Estimates from a network trained on simulations for possibly hypothetical materials

According to ML-DFT (r2SCAN), tetragonal ZrSiAl6 (P4/mmm, #123) has a (ρλ)_max (worst transport axis) of 11.7 ×10⁻¹⁶ Ω m².

According to ML-DFT (r2SCAN), trigonal AuCe4TlC42S8 (P3, #143) has a V/N of 14.3 A^3/atom.

According to ML-DFT (r2SCAN), rhombohedral Sr4MnFe3 (R-3m, #166) has a reflectance at a wavelength of 450 nm of 47.3 %.

According to ML-DFT (r2SCAN), tetragonal HfCrFeP2 (I-4m2, #119) has a spin polarization at the Fermi level of -4 %.

According to ML-DFT (r2SCAN), EuFe7 (Immm) has a real part of the relative permittivity at 633 nm of -1.6.

At the ML-r²SCAN+rVV10 level, tetragonal LiBi6Pd3Pt5 (I4/mcm, #140) shows a Young's modulus (Y) of 65 GPa.

According to ML-DFT (r2SCAN), orthorhombic LaPTi2 (Immm, #71) has an atomization energy per atom with SOC of 5.01 eV/atom.

According to ML-r²SCAN with spin–orbit coupling, trigonal Ba2Ca3I10O30 (P3_2, #145) has a valence-band linear Rashba/Dresselhaus spin-splitting coefficient of 0.0808 eV Å.

According to ML-r²SCAN+rVV10, orthorhombic Rb2NiSe2 (Immm, #71) has a m_h* along c of 15.3 m₀.

According to ML-r²SCAN+rVV10 shifted to the HSE06 gap, orthorhombic Cd2Ge7H4NClF20 (Pnma, #62) has a n(589 nm) of 1.64.

According to ML-DFT (r2SCAN), hexagonal Zr3RhAu2Zn3 (P-62m, #189) has a density of states at the Fermi energy of 0.634 per eV per atom.

According to ML-DFT (r2SCAN), Bi2ZnO4 (I4cm) has a F_vib including zero-point energy at 100 K of 47.1 meV atom⁻¹.

At the ML-DFT (r2SCAN) level, monoclinic IrAsS (C2/c, #15) shows a predicted direct gap E_g^dir of 1.89 eV.

According to ML-r²SCAN with spin–orbit coupling, tetragonal Cs3PtH7 (P4/mbm, #127) has a spin-orbit-induced spin splitting in the conduction band of 0.0 meV.

According to ML-DFT (r2SCAN), tetragonal Ca5IrGa4 (P4/mmm, #123) has an ε_2 at 633 nm of 9.0.

According to ML-DFT (r2SCAN), monoclinic Zn10Ni8BN (Cm, #8) has a V/N of 11.6 A^3/atom.